Surrogate-model predictions

estimated r2SCAN+rVV10 run on bcc Cs (110)/cubic SrF2 (111) (remark: this method failed a lab check: work of separation) finished: ideal work of separation (W_sep) = 0.22 J/m2
estimated r2SCAN+rVV10 run on Ag(111) on B-ended MgB2(10−14) (aluminium diboride structure) (remark: this method has passed no lab check, and failed one on pairs that react) finished: separation work = 1.77 J/m2
estimated r2SCAN+rVV10 run on cubic SrHg (100)/hexagonal Ru (0001) finished: ideal work of separation (W_sep) = 2.44 J/m2
estimated r2SCAN+rVV10 run on cubic PbS (110)/orthorhombic Sc2S3 (001) finished: ideal work of separation (W_sep) = 0.78 J/m2
estimated r2SCAN+rVV10 run on orthorhombic PtSi (100)/orthorhombic KAuO2 (001) (remark: this method failed a lab check: work of separation) finished: ideal work of separation (W_sep) = 0.47 J/m2
estimated r2SCAN+rVV10 run on Fm-3m YB12(100) on Im-3m K(100) finished: ideal work of separation (W_sep) = 1.28 J/m2
estimated r2SCAN+rVV10 run on orthorhombic Zr2Se (010)/cubic PbSe (111) (remark: this method failed a lab check: work of separation) finished: ideal work of separation (W_sep) = 1.61 J/m2
estimated r2SCAN+rVV10 run on cubic GaAs (110)/rhombohedral Cs2O (10-14) finished: ideal work of separation (W_sep) = 0.41 J/m2
estimated r2SCAN+rVV10 run on orthorhombic YSi (010)/Pu2C3-type Y2C3 (110) finished: ideal work of separation (W_sep) = 1.93 J/m2
estimated r2SCAN+rVV10 run on cubic CoSi2 (111)/tetragonal ZnCN2 (110) (remark: this method failed a lab check: work of separation) finished: ideal work of separation (W_sep) = 0.79 J/m2
estimated r2SCAN+rVV10 run on orthorhombic NbB (010)/trigonal Ta2C (0001) finished: ideal work of separation (W_sep) = 5.09 J/m2
estimated r2SCAN+rVV10 run on marcasite-type NiSb2 (010)/B2 TiTc (110) finished: ideal work of separation (W_sep) = 2.49 J/m2
estimated r2SCAN+rVV10 run on Fm-3m HgF2(110) on Fm-3m Li2S(110) finished: ideal work of separation (W_sep) = 2.03 J/m2
estimated r2SCAN+rVV10 run on monoclinic InTaO4 (010)/monoclinic ScTaO4 (010) finished: ideal work of separation (W_sep) = 2.26 J/m2
estimated r2SCAN+rVV10 run on cubic LaSn3 (111)/trigonal HfSe2 (0001) (remark: this method failed a lab check: work of separation) finished: ideal work of separation (W_sep) = 0.56 J/m2
estimated r2SCAN+rVV10 run on cubic TiN (100)/orthorhombic FeAl3Si2 (100) finished: ideal work of separation (W_sep) = 1.49 J/m2